Mg5Zr2SeO11 (R3c); ML-DFT-r2SCAN; hole effective mass: 4.6 m_e
Ta3Nb25Bi5Mo2W5 (P4/mmm); ML-DFT-r2SCAN; plasma frequency: 3.52 eV
Sm2Rh3Ge (R-3m), (01-12) surface; ML-DFT-r2SCAN; surface formation energy: 1.50 J/m²
Pt3Sn(111) on ZnO(11−20) (wurtzite structure); ML-r²SCAN+rVV10 with HSE06 band edges; n-type SBH: 0.44 eV